Estimated by a model fitted to DFT

According to estimated r²SCAN+rVV10, W(110) on an Al-terminated Ti2AlN(0001) substrate (remark: this method has passed no lab check, and failed one on pairs that react) has an ideal work of separation (W_sep) of 4.77 J m-2.
According to estimated r²SCAN+rVV10, C2/c LiTa3O8(110) covered by R-3m RbDyO2(10-14) has a separation work of 0.79 J m-2.
At the estimated r²SCAN+rVV10 level, Fm-3m Co2MnSn(110) covered by Pnma TiSi(110) shows a separation work of 3.1 J m-2.
According to estimated r²SCAN+rVV10, Fm-3m K2Se(110) covered by P213 RhSi(110) (remark: this method failed a lab check: work of separation) has a separation work of 0.87 J m-2.
At the estimated r²SCAN+rVV10 level, Pbam Pb3O4(100) covered by P42/mnm SnO2(110) shows a separation work of 0.98 J m-2.
At the estimated r²SCAN+rVV10 level, P6/mmm YB2(10-11) on Ia-3 Pr2O3(110) (remark: this method failed a lab check: work of separation) shows a separation work of 1.53 J m-2.
According to estimated r²SCAN+rVV10, Cmcm YGe(111) covered by P63/mmc Zr2InN(0001) has a separation work of 2.93 J m-2.
According to estimated r²SCAN+rVV10, I41/a SrZnF4(101) covered by R-3c Al2O3(01-12) has a separation work of 1.82 J m-2.
According to estimated r²SCAN+rVV10, Cmc21 Si2N2O(100) on Pnma YAlO3(001) has a separation work of 3.65 J m-2.
At the estimated r²SCAN+rVV10 level, Fd-3m Ag2MoO4(110) on Fm-3m NaCl(110) shows a separation work of 0.7 J m-2.
According to estimated r²SCAN+rVV10, I-42d CuGaSe2(103) covered by Fm-3m Al(100) (remark: this method failed a lab check: work of separation) has a separation work of 1.25 J m-2.
At the estimated r²SCAN+rVV10 level, I4/mmm Sr3Ti2O7(001) covered by P63mc MoN(10-10) (remark: this method failed a lab check: work of separation) shows a separation work of 1.61 J m-2.